Predictions of a model fitted to DFT for known or invented materials (not simulated directly):

Q: What does ML-r2SCAN+rVV10 shifted to the HSE06 gap give for RbNaLi2I4 (rubidium sodium lithium iodide) (space group P2/m)?
A: The predicted onset above band gap is 0.083 eV.

Task: estimate the ML-r2SCAN+rVV10 shifted to the HSE06 gap result for C16H8Cl2CuN2O4 (space group P2_1).
Answer: predicted onset above band gap 0.105 eV

Q: What does ML-r2SCAN shifted to the HSE06 gap give for Li2DyPuF8 (space group I-4) (remark: 4f levels left out)?
A: The predicted onset above band gap is 0.413 eV.

Q: What does ML-r2SCAN shifted to the HSE06 gap give for KCuS2 (potassium copper sulfide) (space group Pnnm)?
A: The predicted onset above band gap is 0.348 eV.

Q: What does ML-r2SCAN+rVV10 shifted to the HSE06 gap give for AgH (space group Pbcm)?
A: The predicted onset above band gap is 0.714 eV.

Q: What does ML-r2SCAN shifted to the HSE06 gap give for Dy(SeO3)Cl (space group Pnma) (remark: 4f levels left out)?
A: The predicted onset above band gap is 0.081 eV.

Task: estimate the ML-r2SCAN shifted to the HSE06 gap result for CrHLaO5 (space group P2_1/c).
Answer: predicted onset above band gap 0.102 eV

Task: estimate the ML-r2SCAN+rVV10 shifted to the HSE06 gap result for Bi4Cl24Li3NaRb8 (space group P2_13).
Answer: predicted onset above band gap 0.107 eV

Task: estimate the ML-r2SCAN shifted to the HSE06 gap result for RbAuH3 (space group I4/mmm).
Answer: predicted onset above band gap 0.029 eV

Q: What does ML-r2SCAN shifted to the HSE06 gap give for CLaLuO5 (space group Pnma)?
A: The predicted onset above band gap is 0.200 eV.

Task: estimate the ML-r2SCAN+rVV10 shifted to the HSE06 gap result for AsBa3Sb2 (space group P2_1).
Answer: predicted onset above band gap 0.369 eV

Task: estimate the ML-r2SCAN+U shifted to the HSE06 gap result for Sn2WO6 (tin tungsten oxide) (space group Pbcn).
Answer: predicted onset above band gap 0.175 eV

Q: What does ML-r2SCAN shifted to the HSE06 gap give for AlCrFO4 (space group C2/m)?
A: The predicted onset above band gap is 0.146 eV.

Q: What does ML-r2SCAN+rVV10 shifted to the HSE06 gap give for C3H10ZnI3In (space group P2_1/c)?
A: The predicted onset above band gap is 0.063 eV.

Q: What does ML-r2SCAN shifted to the HSE06 gap give for Na3AlZnGeO6 (space group P21)?
A: The predicted onset above band gap is 0.192 eV.

Task: estimate the ML-r2SCAN+U shifted to the HSE06 gap result for RbTiF6 (space group R-3).
Answer: predicted onset above band gap 0.033 eV